These calculated values have been blurred a little, so none is exact

Formula	Symmetry	Case	Theory	Remark	Result
Y₃Al₅O₁₂	Ia3̄d	migration of the As interstitial, garnet, q = -1	approximate HSE06	In r2SCAN a form with the displaced host atom further from the guest, or the host further rearranged, lies up to 0.4 eV below the lowest compact form; The lowest form's or the saddle's largest moves, in the smaller cell and then in HSE06, add up to over 0.8 Å, so HSE06's value is less sure	migration barrier (in all three dimensions) 1.57 eV
bixbyite Y₂O₃	-	Ca-vacancy pair (Ca_Y–V_Y)	approximate HSE06	the host may rearrange around Ca_Y–v_Y(+1); the host may rearrange around Ca_Y–v_Y(0)	transition level above valence band (+1/0) 0.92 eV
sapphire (Al₂O₃)	-	Ge-La pair (Ge_Al–La_Al)	approximate HSE06	-	binding energy (positive if they attract) (Ge_Al(+1) + La_Al(0) → Ge_Al–La_Al(+1)) 0.64 eV
monoclinic Ga₂O₃	-	Al-C pair (Al_Ga–C_O)	approximate HSE06	-	binding energy (positive if they attract) (Al_Ga(0) + C_O(-1) → Al_Ga–C_O(-1)) -0.55 eV
zincblende GaAs	F4̄3m	Be-O pair (Be_Ga–O_As)	approximate HSE06	-	binding energy (positive if they attract) (Fermi level at the valence band's top) 0.53 eV
cubic Sc2O3	Ia-3	Zr on Sc's site next to a vacancy of Sc	approximate HSE06	the host may rearrange around Zr_Sc–v_Sc(+1)	transition level above valence band (+1/-2) 1.61 eV
alpha-GaN	-	Ca-Si pair (Ca_Ga–Si_Ga)	approximate HSE06	-	binding energy (positive if they attract) (Ca_Ga(-1) + Si_Ga(+1) → Ca_Ga–Si_Ga(0)) 0.73 eV
SiC	P63mc	Ge migration by the interstitial mechanism, 4H, charge 0	approximate r2SCAN	-	migration barrier (within the (0 0 1) plane) 2.08 eV
monoclinic ZrO₂	-	Mg-Si pair (Mg_Zr–Si_Zr)	approximate HSE06	the host may rearrange around Mg_Zr–Si_Zr(0)	transition level above valence band (0/-2) 1.78 eV
wurtzite AlN	P63mc	Hf on Al's site next to interstitial N	approximate HSE06	-	binding energy (positive if they attract) (Hf_Al(+1) + N_i(-1) → Hf_Al–N_i(0)) 1.78 eV
ordered Hf₀.₅Zr₀.₅O₂	Pc	Y-Y pair (Y_Zr–Y_Zr), an ordered alloy	approximate HSE06	-	transition level above valence band (0/-2) 1.09 eV
α-quartz SiO₂	P3₂21	As-Zr pair (As_Si–Zr_Si)	approximate HSE06	the host may rearrange around As_Si–Zr_Si(-1)	binding energy (positive if they attract) (As_Si(-1) + Zr_Si(0) → As_Si–Zr_Si(-1)) 0.31 eV
rutile GeO₂	P4₂/mnm	N-H pair (N_O–Hᵢ)	approximate HSE06	-	binding energy (positive if they attract) (between neutral defects) 3.45 eV
InP	F4̄3m	V_In-mediated Si_In diffusion, zinc-blende, q = -2	approximate HSE06	-	migration barrier (in all three dimensions) 3.03 eV
o-HfO₂	Pca2₁	F-La pair (F_O–La_Hf)	approximate HSE06	-	binding energy (positive if they attract) (between neutral defects) 5.07 eV
cassiterite (SnO₂)	-	F-vacancy pair (F_O–V_O)	approximate HSE06	-	binding energy (positive if they attract) (Fermi level at the conduction band's bottom) 0.2 eV
C	Fd-3m	P on C's site next to S on C's site	approximate HSE06	-	binding energy (positive if they attract) (P_C(0) + S_C(-1) → P_C–S_C(-1)) 2.17 eV
wurtzite ZnO	P63mc	Na on Zn's site next to S on O's site	approximate HSE06	a level of Na_Zn may be missing; the host may rearrange around S_O(+2)	binding energy (positive if they attract) (Na_Zn(-1) + S_O(+2) + 2 h⁺ → Na_Zn–S_O(+3)) 3.4 eV
zincblende ZnSe	F4̄3m	Li-vacancy pair (Li_Zn–V_Zn)	approximate HSE06	Li_Zn–v_Zn can rearrange into a lower defect	binding energy (positive if they attract) (Li_Zn(-1) + v_Zn(0) → Li_Zn–v_Zn(-1)) 0.13 eV
HfSiO4	I41/amd	Si on Hf's site next to a vacancy of Hf	approximate HSE06	the host may rearrange around Si_Hf–v_Hf(+3); the host may rearrange around Si_Hf–v_Hf(+2)	transition level above valence band (+3/+2) 0.74 eV
zinc-blende SiGe	F-43m	vacancy of Si next to interstitial F, an ordered alloy	approximate HSE06	v_Si–F_i(-2) can rearrange into a lower defect; F_i can rearrange into a lower defect	binding energy (positive if they attract) (v_Si(-1) + F_i(-1) → v_Si–F_i(-2)) 0.91 eV
diamond cubic Si	Fd-3m	N on Si's site next to interstitial O	approximate HSE06	-	binding energy (positive if they attract) (Fermi level at mid-gap) 1.47 eV
bixbyite In₂O₃	-	Mo-Si pair (Mo_In–Si_In)	approximate HSE06	-	transition level below conduction band (+3/+2) 0.75 eV
GaSb	F4̄3m	migration of the F interstitial, zinc-blende, q = -1	approximate HSE06	-	migration barrier (in all three dimensions) 1 eV
hexagonal La₂O₃	P3̄m1	F-vacancy pair (F_O–V_La)	approximate HSE06	F_O–v_La can rearrange into a lower defect	transition level above valence band (-2/-3) 5.55 eV
Ge-I	-	N-vacancy pair (N_Ge–V_Ge)	approximate HSE06	-	binding energy (positive if they attract) (N_Ge(0) + v_Ge(-1) → N_Ge–v_Ge(-1)) 1.98 eV
2H-WS₂	-	Mo-vacancy pair (Mo_W–V_W)	approximate HSE06	-	transition level below conduction band (0/-1) 1.47 eV